# Properties predicted by machine learning for real and hypothetical materials (not first-principles results)

ML-r2SCAN+rVV10 with HSE06 band edges gives a hexagonal Si₃N₄(10-10)/cubic PbTiO₃(100) junction a valence offset (film less substrate) of 0.57 eV. ML-r2SCAN+rVV10 with HSE06 band edges gives Fm-3m NaCl(100) on Fd-3m Si(111), fit 2 a valence offset (film less substrate) of -4.05 eV. ML-r2SCAN+rVV10 with HSE06 band edges gives P-4m2 AlGaAs2(001) [zincblende (100)] on P21/m HfSe3(001) a valence offset (film less substrate) of 0.57 eV. ML-r2SCAN+rVV10 with HSE06 band edges gives a trigonal CaSb₂O₆(11-20)/tetragonal SnO₂(110) junction a valence offset (film less substrate) of -0.49 eV. ML-r2SCAN+rVV10 with HSE06 band edges gives a cubic Mg₃NF₃(100)/hexagonal WSe₂(0001) junction a valence offset (film less substrate) of -0.93 eV. ML-r2SCAN+rVV10 with HSE06 band edges gives a cubic SrTiO₃(110)/hexagonal InGaO₃(0001) junction a valence offset (film less substrate) of 0.59 eV. ML-r2SCAN+rVV10 with HSE06 band edges predicts that a trigonal AgScSe₂(10-12)/monoclinic V₂O₅(001) junction has a valence offset (film less substrate) of 2.50 eV. ML-r2SCAN+rVV10 with HSE06 band edges gives a cubic SrF₂(111)/rhombohedral ZrCl₂(0001) junction a valence offset (film less substrate) of -4.89 eV.